Surrogate-model predictions

GaSb, Si on the Ga site paired with a Ga vacancy carrying total charge -2, zinc-blende; ML-r2SCAN; kinetic barrier to long-range diffusion 1.83 eV
ZnSe [F-43m], vacancy-mediated W diffusion, zinc-blende, on Zn's site, paired with a vacancy of Zn, charge 0; ML-predicted r2SCAN; kinetic barrier to long-range diffusion 1.92 eV
wurtzite ZnO, single Re atom replacing Zn adjacent to the Cl_O substitutional defect; estimated HSE06 (remark: shallow levels aren't counted); ε(+3/+2) above the valence band maximum 1.34 eV
wurtzite AlN, Re_Al substitution beside carbon replacing a nitrogen atom; ML-HSE06 (remark: shallow levels aren't counted); transition level above valence band (+1/0) 3.07 eV
hafnon, HfSiO4, V_Si-C_i pair; estimated HSE06; binding energy when E_F lies at the conduction band's bottom -3.31 eV
anatase TiO2, Se_O–V_O complex with charge +2; ML-estimated r2SCAN; activation energy for migration 2.17 eV
wurtzite BeO, nearest-neighbor pair of a Ni interstitial and Zn at a Be site; ML-HSE06; binding energy (positive if they attract) (Zn_Be(0) + Ni_i(-2) → Zn_Be–Ni_i(-2)) 1.57 eV
HfZrO4 [Pc], Ge_Hf-P_Zr pair, an ordered alloy; ML-HSE06 (remark: shallow levels aren't counted); -3/-5 charge-state transition energy above the VBM 5.22 eV
HfO2 [Pca21], extra H atom between lattice sites paired with Sn occupying one Hf site at nearest-neighbour distance; surrogate HSE06; complex binding energy, Sn_Hf(-2) + H_i(-1) → Sn_Hf–H_i(-3) 0.32 eV
corundum (Al2O3), complex of Ca at an Al site and a P_O substitution; ML-HSE06; pair binding energy (Ca_Al(-1) + P_O(+1) → Ca_Al–P_O(0)) 1.03 eV
β-Ga2O3, Se_O bound to a nearest-neighbour O vacancy carrying total charge 0; surrogate HSE06; rate-limiting migration barrier 3.98 eV
CaF2 [Fm-3m], nearest-neighbor pair of a Li interstitial and interstitial H; estimated HSE06; complex binding energy, H_i(-1) + Li_i(+1) → H_i–Li_i(0) 1.08 eV
3C-SiC, interstitially diffusing Ru carrying total charge +3; estimated r2SCAN; activation energy for migration 2.74 eV
diamond cubic Si, interstitial F atom in the first coordination shell of the Ni interstitial; surrogate HSE06; binding energy (attraction positive) for F_i(+1) + Ni_i(0) → F_i–Ni_i(+1) 0.21 eV
BN [F-43m], Cl atom occupying a N site beside Al on the B site; ML-estimated HSE06; binding energy (positive if they attract) (Al_B(0) + Cl_N(0) → Al_B–Cl_N(0)) 0.48 eV
quartz (SiO2) [P3221], C on O's site next to Na on Si's site; ML-estimated HSE06 (remark: shallow levels aren't counted); depth of the -2/-3 level below the CBM 1.65 eV
cuprite Cu2O, As substituting for Cu paired with W on the Cu sublattice at nearest-neighbour distance; estimated HSE06; binding energy (positive if they attract) (between neutral defects) 0.32 eV
SrTiO3 [I4/mcm], interstitial Ge atoms carrying total charge +2, tetragonal; surrogate r2SCAN; diffusion barrier 1.02 eV
quartz-type GeO2, W_Ge substitution next to the Ge vacancy; ML-estimated HSE06; binding energy (positive if they attract) (W_Ge(0) + v_Ge(-3) → W_Ge–v_Ge(-3)) 2.89 eV
gallium nitride, Li interstitial neighboring the vanadium interstitial; surrogate HSE06 (remark: shallow levels aren't counted); transition level above valence band (+2/+1) 2.41 eV
TiN [Fm-3m], Cr_N with a neighbouring V_N, rock-salt; estimated r2SCAN; migration energy 3.69 eV
rutile SnO2, Nb on Sn's site next to Sr on Sn's site; ML-HSE06; binding energy for Nb_Sn(+1) + Sr_Sn(-2) → Nb_Sn–Sr_Sn(-1) 1.31 eV
2H-MoS2, single Ba atom replacing Mo adjacent to P substituting for Mo; ML-HSE06; binding energy (positive if they attract) (Fermi level at the valence band's top) 1.31 eV
m-ZrO2, substitutional C on the Zr site paired with La substituting for Zr at nearest-neighbour distance; ML-estimated HSE06; reaction energy gain for C_Zr(+2) + La_Zr(0) → C_Zr–La_Zr(+2) 1.48 eV
zinc-blende ZnS, N at a site normally held by S next to a vacancy on the Zn sublattice; estimated HSE06 (remark: shallow levels aren't counted); position of the -1/-2 level above the VBM 1.53 eV
litharge-type SnO, mobile interstitial S, q = -2; estimated r2SCAN; hopping barrier for long-range diffusion 0.43 eV
MgO [Fm-3m], Sc on Mg's site next to interstitial H; surrogate HSE06; binding energy evaluated at mid-gap -0.45 eV
zinc-blende InP, Ni at an interstitial site in the first coordination shell of K at a site normally held by In; ML-predicted HSE06 (remark: shallow levels aren't counted); energy of the -1/-2 transition above the valence band top 1 eV
zinc-blende GaP, vacancy on the phosphorus site beside beryllium in place of one gallium atom; ML-estimated HSE06 (remark: shallow levels aren't counted); ε(-1/-2) referenced to the valence band edge 1.73 eV
zincblende SiGe, pair made of vanadium substituting for Si and Be substituting for Ge, alloy with ordered site occupancy; ML-predicted hybrid DFT (HSE06); complex binding energy (positive = bound) for Fermi energy at the conduction band edge -0.3 eV
zinc-blende GaAs, interstitial Cr and substitutional Zn on the Ga site side by side; ML-estimated HSE06; binding energy (positive if they attract) (Zn_Ga(-1) + Cr_i(+1) → Zn_Ga–Cr_i(0)) 0.51 eV
crystalline InGaZnO4, with Ga and Zn ordered in rows, Fe atom at an interstitial site with charge 0; surrogate r2SCAN; long-range migration barrier 0.59 eV